Machine-learning estimates, not calculations

When mobile interstitial Sn [0] in anatase TiO2 is calculated with ML-estimated r2SCAN, the diffusion barrier is 1.08 eV.

When W in interstitial configuration, q = +2 in In2O3 (bixbyite) is calculated with ML-r2SCAN, the migration barrier is 1.61 eV.

We ran ML-predicted HSE06 on interstitially diffusing Ti in the +3 charge state in 3C-SiC and found that its activation energy for migration is 2.76 eV.

We ran ML-predicted r2SCAN on W in interstitial configuration in the +2 charge state in LiTaO3 (rhombohedral) and found that its hopping barrier for long-range diffusion is 2.24 eV.

When Zr_Be–V_Be pair carrying total charge -2 in BeO in P63mc (wurtzite) is calculated with ML-r2SCAN, the migration barrier is 2.39 eV.

When the K interstitial with charge +1 in CaF2 in Fm-3m (fluorite-type) is calculated with ML-predicted r2SCAN, the kinetic barrier to long-range diffusion is 2.22 eV.

When La substituting Y and migrating via a Y vacancy with charge -3 in rhombohedral YOF is calculated with surrogate r2SCAN, the rate-limiting migration barrier is 3.16 eV.

We ran estimated r2SCAN on the -1 state of Au_int in CdTe (zinc-blende) and found that its diffusion barrier is 0.69 eV.